| formula | space group | method | phonon free energy Fph(50 K) [meV atom⁻¹] |
|---|---|---|---|
| Ba3Sc8In2N3O20 | P4/mmm | ML-DFT (r2SCAN) | 65.8 |
| orthorhombic RbHgCl3 | Pnma | ML-r²SCAN+rVV10 | 19.0 |
| triclinic TlZnO(PO4) | P-1 | ML-r²SCAN+U | 76.8 |
| hexagonal Zr2TaN3 | P6_3/mmc | ML-DFT (r2SCAN) | 65.3 |
| Be4Te3Se | P-43m | ML-r²SCAN+rVV10 | 53.2 |
| tetragonal VAg | P4/nmm | ML-DFT (r2SCAN) | 30.0 |
| tetragonal Ag2ZrBr4F2 | I4/mmm | ML-r²SCAN+rVV10 | 23.7 |
| monoclinic Ra2Ca6CuB8O21 | C2/m | ML-DFT (r2SCAN) | 92.8 |
| Sc2S3 | Fddd | ML-r²SCAN+rVV10 | 42.9 |
| rhombohedral Sc(NpO3)3 | R-3 | ML-r²SCAN+rVV10 | 59.8 |
| cubic ScCu4Ag | F-43m | ML-DFT (r2SCAN) | 29.7 |
| rhombohedral Mn5Zn15SbSe3S16 | R3m | ML-r²SCAN+rVV10 | 35.5 |